crystal & symmetry & theory & remark & result \\
\hline
amorphous B48Hf41Ta11 oxynitride with 39% N & - & ML-r2SCAN+rVV10 & a learned potential made the glass & Young's modulus of elasticity 120 GPa \\
NbO$_{19}$SbTcTi$_{6}$ & R-3m & ML-r2SCAN+U and HSE06 & - & ε(0) 77 \\
Co$_{2}$CuIrNi$_{2}$Zr$_{6}$ & Cmmm & ML-r2SCAN & - & ω$_{p}$ 3.41 eV \\
Ga$_{2}$AsSb covered by Lu$_{2}$Zn$_{2}$O$_{5}$ & - & ML-r2SCAN with hybrid band edges & a learned potential made the glass; this method failed a lab check & electron injection barrier 1.21 eV \\
Bi$_{2}$La$_{6}$SiTe$_{3}$ & C2/m & ML-r2SCAN+rVV10 & - & bulk modulus K 57 GPa \\
crystalline PtTa on amorphous ZrO2 with 4.5 O/nm² between them & - & ML-r2SCAN & a learned potential made the glass; this method failed a lab check & effective work function 4.35 eV \\
RuAl(110)/Al$_{2}$O$_{3}$(100) (β-gallia structure) stack & - & ML-r2SCAN+rVV10 with HSE06 band edges & - & Schottky barrier height for electrons 2.72 eV \\
Er$_{2}$InTe(010) surface & Cmcm & ML-r2SCAN+rVV10 & - & work function 3.50 eV \\